These calculated values have been blurred a little, so none is exact.

When the complex formed by substitutional Ge on the La site and substitutional Y on the La site (GeLa–YLa) in hexagonal La₂O₃ is treated with approximate hybrid DFT (HSE06), the complex binding energy for Fermi energy at mid-gap (> 0 is attractive) is 0.2 eV.
With the approximate hybrid DFT (HSE06) functional, the complex binding energy for Fermi energy at the conduction band edge (> 0 is attractive) for Mg on In's site next to Zr on In's site in bixbyite In2O3 (Ia-3) works out to about 0.70 eV.
The complex binding energy for Si_Hf× + Hᵢ′ -> (Si_Hf-Hᵢ)′ (> 0 is attractive) that approximate DFT (r2SCAN) assigns to the complex formed by antisite Si on the Hf sublattice and a H interstitial defect (Si_Hf–Hᵢ) in hafnon (HfSiO₄) is 2.78 eV.
Going by approximate DFT (r2SCAN), the complex binding energy for Ga_Si′ + Cuᵢ• -> (Ga_Si-Cuᵢ)× (> 0 is attractive) for Ga on Si's site next to interstitial Cu in alpha-quartz SiO2 (P3221) should be about 1.3 eV.
Applied to the complex formed by substitutional P on the N site and a Ga-site vacancy (PN–VGa) in wurtzite GaN (remark: P_N–v_Ga can rearrange into a lower defect), approximate hybrid DFT (HSE06) gives the complex binding energy for Fermi energy at mid-gap (> 0 is attractive) as about 2.67 eV.
Next is the complex formed by substitutional As on the N site and a Ga-site vacancy (AsN–VGa) in wurtzite GaN (remark: As_N–v_Ga can rearrange into a lower defect), where approximate DFT (r2SCAN) puts the complex binding energy for As_N× + V_Ga′ -> (As_N-V_Ga)′ (> 0 is attractive) at 3.61 eV.
Estimated complex binding energy for Fermi energy at the conduction band edge (> 0 is attractive) for the complex formed by substitutional F on the O site and substitutional La on the Hf site (FO–LaHf) in o-HfO₂ (#29) (approximate hybrid DFT (HSE06)): 0.26 eV.
Within the approximate hybrid DFT (HSE06) approximation, the complex binding energy for Fermi energy at the conduction band edge (> 0 is attractive) for the complex formed by substitutional Zn on the Ga site and a Li interstitial defect (Zn_Ga–Liᵢ) in beta-Ga₂O₃ (#12) takes the value 0.9 eV.
The complex binding energy for Al_Si′ + Hᵢ• -> (Al_Si-Hᵢ)× (> 0 is attractive) obtained with approximate DFT (r2SCAN) for the complex formed by Al at a substitutional site and a H interstitial defect (Al_Si–Hᵢ) in diamond cubic Si (#227) is about 1.2 eV.
The complex binding energy for N_O•• + Nb_Hf• -> (N_O-Nb_Hf)••• (> 0 is attractive) that approximate hybrid DFT (HSE06) assigns to N on O's site next to Nb on Hf's site in monoclinic HfO2 (P21/c) is -0.58 eV.
If approximate hybrid DFT (HSE06) is used for Mg on Ga's site next to Zn on Ga's site in wurtzite GaN (P63mc), the resulting complex binding energy for Fermi energy at the conduction band edge (> 0 is attractive) is about -0.44 eV.
The approximate hybrid DFT (HSE06) prediction for the complex binding energy for Cl_S× + W_Mo× -> (Cl_S-W_Mo)× (> 0 is attractive) of the complex formed by substitutional Cl on the S site and substitutional W on the Mo site (ClS–WMo) in 2H-MoS₂ is about -0.2 eV.
